Estimated by a model fitted to DFT

- wurtzite GaN, extra, interstitial Be atom beside Sn at a Ga site: ML-estimated HSE06 binding energy evaluated at the conduction band's bottom 0.06 eV
- fluorite CaF2, complex of the Ni interstitial and the Na-on-Ca substitution at nearest-neighbour separation: ML-predicted HSE06 binding energy (positive if they attract) (Fermi level at mid-gap) 0.82 eV